Estimated by a model fitted to DFT

P4/mmm FePt(100) on Fmmm Cs2P3(001) / ML-estimated r²SCAN+rVV10 (remark: this method failed a lab check: work of separation) / work per unit area to separate the interface into two free surfaces 0.43 J m-2
Pnma IrGe(001)/R-3m thallium antimony telluride (11-20) stack / ML-estimated r²SCAN+rVV10 (remark: this method failed a lab check: work of separation) / work per unit area to separate the interface into two free surfaces 1.07 J m-2
Pm-3m cobalt aluminide (110)/Fm-3m palladium(100) stack / ML-estimated r²SCAN+rVV10 / work per unit area to separate the interface into two free surfaces 4.46 J m-2
P6/mmm magnesium diboride (0001)/I4/mcm dicobalt boride (110) stack / ML-estimated r²SCAN+rVV10 / work per unit area to separate the interface into two free surfaces 5.31 J m-2
P213 CoSi(111) on Fm-3m Pt(111) / ML-estimated r²SCAN+rVV10 / work per unit area to separate the interface into two free surfaces 4.26 J m-2
Pm-3m NbIr3(110)/Pmc21 AlInN2(110) [wurtzite (10-10)] stack / ML-estimated r²SCAN+rVV10 (remark: this method failed a lab check: work of separation) / work per unit area to separate the interface into two free surfaces 3.36 J m-2
Fm-3m calcium(111)/Fm-3m palladium(110) stack / ML-estimated r²SCAN+rVV10 / work per unit area to separate the interface into two free surfaces 3.75 J m-2
P3121 gallium phosphate (0001)/R-3 sodium bismuthate (0001) stack / ML-estimated r²SCAN+rVV10 / work per unit area to separate the interface into two free surfaces 0.51 J m-2
Pm-3m NdCd(110) on P31c Si3N4(10-10) / ML-estimated r²SCAN+rVV10 (remark: this method failed a lab check: work of separation) / work per unit area to separate the interface into two free surfaces 2.84 J m-2
I4/mmm TaNi2(001)/P-31m cadmium metaarsenate (10-10) stack / ML-estimated r²SCAN+rVV10 (remark: this method failed a lab check: work of separation) / work per unit area to separate the interface into two free surfaces 3.17 J m-2
Im-3m Mo(100) on I4/mmm Na2HgO2(001) / ML-estimated r²SCAN+rVV10 (remark: this method failed a lab check: work of separation) / work per unit area to separate the interface into two free surfaces 2.82 J m-2
Fm-3m thorium mononitride (100)/Pm-3m ZrRu(100) stack / ML-estimated r²SCAN+rVV10 / work per unit area to separate the interface into two free surfaces 3.41 J m-2
Immm K2PtS2(011)/4H silicon carbide (10-10) stack / ML-estimated r²SCAN+rVV10 / work per unit area to separate the interface into two free surfaces 0.79 J m-2
P63/mmc nickel arsenide (10-10)/Cmcm zirconium disilicide (001) stack / ML-estimated r²SCAN+rVV10 / work per unit area to separate the interface into two free surfaces 1.83 J m-2
R-3m Ca2PI(10-14)/Fm-3m lithium bromide (100) stack / ML-estimated r²SCAN+rVV10 / work per unit area to separate the interface into two free surfaces 0.39 J m-2
P-6m2 tungsten carbide (11-20)/I-4 trinickel phosphide (101) stack / ML-estimated r²SCAN+rVV10 / work per unit area to separate the interface into two free surfaces 4.35 J m-2
Fm-3m platinum(111)/R-3m Ti5Al2C3(0001) stack / ML-estimated r²SCAN+rVV10 / work per unit area to separate the interface into two free surfaces 6.11 J m-2
I4/mmm indium(101)/P4/nmm bismuth oxybromide (001) stack / ML-estimated r²SCAN+rVV10 (remark: this method failed a lab check: work of separation) / work per unit area to separate the interface into two free surfaces 0.3 J m-2
P6/mmm yttrium disilicide (10-11)/R-3 CaSnF6(01-12) stack / ML-estimated r²SCAN+rVV10 (remark: this method failed a lab check: work of separation) / work per unit area to separate the interface into two free surfaces 0.75 J m-2
Pm-3m Ti3AlN(110) on Pnma Pt2Ge3(100) / ML-estimated r²SCAN+rVV10 / work per unit area to separate the interface into two free surfaces 4.55 J m-2
Fd-3m Ti2C(100) on I4/mmm Y2BiO2(001) / ML-estimated r²SCAN+rVV10 / work per unit area to separate the interface into two free surfaces 2.03 J m-2
P-6m2 tungsten carbide (10-10)/Fm-3m Co2MnSi(111) stack / ML-estimated r²SCAN+rVV10 / work per unit area to separate the interface into two free surfaces 4.82 J m-2
P63/mmc Ta4AlC3(0001)/I4/mcm Hf2Ge(211) stack / ML-estimated r²SCAN+rVV10 / work per unit area to separate the interface into two free surfaces 4.37 J m-2
F-43m aluminum phosphide (100)/I4/mmm Cs2HgO2(110) stack / ML-estimated r²SCAN+rVV10 / work per unit area to separate the interface into two free surfaces 1.39 J m-2
interface between titanium aluminide (101) and lithium gallate (010) (β-NaFeO2 type) / ML-estimated r²SCAN+rVV10 (remark: this method failed a lab check: a work of adhesion's change between two substrates) / reversible work per unit area to separate the interface into two free surfaces 2.32 J m-2
Pbcm thallium fluoride (100)/P63/mmc tungsten disulfide (0001) stack / ML-estimated r²SCAN+rVV10 / work per unit area to separate the interface into two free surfaces 0.26 J m-2
Pnma titanium monoboride (210)/Fm-3m niobium nitride (100) stack / ML-estimated r²SCAN+rVV10 / work per unit area to separate the interface into two free surfaces 4.06 J m-2
I41md niobium arsenide (001)/C2/c gadolinium niobate (110) stack / ML-estimated r²SCAN+rVV10 (remark: this method failed a lab check: work of separation) / work per unit area to separate the interface into two free surfaces 1.83 J m-2
R-3c Al2O3(0001) on I4122 CdAs2(100) / ML-estimated r²SCAN+rVV10 / work per unit area to separate the interface into two free surfaces 1.03 J m-2
Im-3m sodium(111)/Fd-3m LiGa(111) stack / ML-estimated r²SCAN+rVV10 / work per unit area to separate the interface into two free surfaces 0.7 J m-2
Pnnm NiSb2(101) on Pm-3m ScAl3(100) / ML-estimated r²SCAN+rVV10 / work per unit area to separate the interface into two free surfaces 1.81 J m-2
I4/mmm TiAl3(001) on P4/nmm WO3(001) / ML-estimated r²SCAN+rVV10 (remark: this method failed a lab check: work of separation) / work per unit area to separate the interface into two free surfaces 2.36 J m-2